Surrogate-model predictions

* cubic Sc2O3 (Ia-3), Be on Sc's site next to interstitial Cr: surrogate HSE E_bind (> 0 is attractive) for neutral pair from neutral constituents 4.64 eV
* m-HfO2, phosphorus substitutional on oxygen next to the potassium interstitial: ML-estimated HSE E_bind (> 0 is attractive) for neutral pair from neutral constituents 3.75 eV
* wurtzite GaN (P63mc), Si on N's site next to interstitial H: estimated HSE E_bind (> 0 is attractive) for E_F at the CBM 0.64 eV
* diamond-cubic Ge (Fd-3m), Pt on Ge's site next to interstitial Cl: ML-predicted HSE E_bind (> 0 is attractive) for Pt_Ge^{×} + Cl_i^{•} → (Pt_Ge-Cl_i)^{•} 0.85 eV
* HfZrO4 (No. 7), boron substitutional on hafnium next to an oxygen antisite on the hafnium site, alloy in an ordered configuration: ML-HSE E_bind (> 0 is attractive) for B_Hf′ + O_Hf′ → (B_Hf-O_Hf)′′ 0.8 eV
* 4H-SiC, fluorine interstitial next to the nitrogen interstitial: surrogate HSE E_bind (> 0 is attractive) for E_F at the CBM 0.45 eV
* α-quartz GeO2, oxygen antisite on the germanium site next to a selenium substitutional on oxygen: ML-predicted HSE (remark: shallow levels aren't counted) ε(1+/0) − E_v 1.95 eV
* alpha-quartz SiO2 (No. 154), nitrogen substitutional on oxygen next to a zinc substitutional on silicon: surrogate HSE (remark: shallow levels aren't counted) E_c − ε(0/1-) 5.13 eV
* θ-Al2O3, silver substitutional on aluminum next to a calcium substitutional on aluminum: surrogate HSE E_bind (> 0 is attractive) for Ag_Al^{×} + Ca_Al^{×} → (Ag_Al-Ca_Al)^{×} 0.68 eV
* monoclinic ZrO2 (P21/c), Ge on Zr's site next to W on Zr's site: ML-predicted HSE E_bind (> 0 is attractive) for Ge_Zr′′ + W_Zr^{•} → (Ge_Zr-W_Zr)′ 0.57 eV
* fluorite CaF2, magnesium substitutional on calcium next to an yttrium substitutional on calcium: ML-estimated HSE E_bind (> 0 is attractive) for neutral pair from neutral constituents 0.39 eV
* wurtzite AlN (P63mc), As on N's site next to Mn on Al's site: ML-estimated HSE E_bind (> 0 is attractive) for neutral pair from neutral constituents 1.03 eV
* beta-Ga2O3 (No. 12), chlorine substitutional on oxygen next to an yttrium substitutional on gallium: estimated HSE E_bind (> 0 is attractive) for E_F at the CBM -0.15 eV
* beta-Si3N4, lithium interstitial next to the oxygen interstitial: ML-predicted HSE E_bind (> 0 is attractive) for E_F at midgap 2.19 eV
* GaAs, boron substitutional on gallium next to a zirconium substitutional on gallium: estimated HSE E_bind (> 0 is attractive) for B_Ga^{×} + Zr_Ga^{•} → (B_Ga-Zr_Ga)^{•} 0.03 eV
* InGaZnO4 (No. 10), zinc antisite on the gallium site next to a vacant zinc site, alloy in an ordered configuration: ML-predicted HSE E_bind (> 0 is attractive) for Zn_Ga^{×} + Vac_Zn^{•} → (Zn_Ga-Vac_Zn)^{•} 0.76 eV
* hexagonal BN, arsenic substitutional on nitrogen next to a beryllium substitutional on boron: estimated HSE E_bind (> 0 is attractive) for As_N^{•} + Be_B^{×} → (As_N-Be_B)^{•} 2.91 eV
* cassiterite (SnO2), strontium substitutional on tin next to the fluorine interstitial: ML-HSE E_bind (> 0 is attractive) for Sr_Sn^{•} + F_i^{×} → (Sr_Sn-F_i)^{•} 1.32 eV
* Si, substitutional arsenic impurity next to a substitutional manganese impurity: ML-estimated HSE E_bind (> 0 is attractive) for neutral pair from neutral constituents 1.02 eV
* GaP (F-43m), Ge migration by the interstitial mechanism, zinc-blende, charge 0: ML-estimated r²SCAN migration barrier 0.8 eV
* bixbyite In2O3 (No. 206), cobalt interstitial next to the fluorine interstitial: ML-HSE (remark: shallow levels aren't counted) ε(2+/1+) − E_v 0.94 eV
* InP, calcium substitutional on indium next to a phosphorus antisite on the indium site: estimated HSE E_bind (> 0 is attractive) for E_F at midgap 0.77 eV
* C (Fd-3m), Ag migration by the interstitial mechanism, diamond-cubic, charge 0: surrogate r²SCAN migration barrier 1.86 eV
* cubic Y2O3, antimony substitutional on yttrium next to a zirconium substitutional on yttrium: surrogate HSE E_bind (> 0 is attractive) for Sb_Y′′ + Zr_Y′ → (Sb_Y-Zr_Y)′′′ 0.54 eV
* anatase TiO2, vacancy-assisted diffusion of substitutional zinc on titanium sites, q=-6: ML-r²SCAN migration barrier 2.08 eV
* tetragonal SrTiO3, interstitial nickel (Ni_i) diffusion, q=+2: estimated r²SCAN migration barrier 1.97 eV
* 2H-WSe2 (No. 194), oxygen substitutional on selenium next to a silicon substitutional on selenium: ML-predicted HSE E_bind (> 0 is attractive) for O_Se^{×} + Si_Se^{×} → (O_Se-Si_Se)^{×} 0.16 eV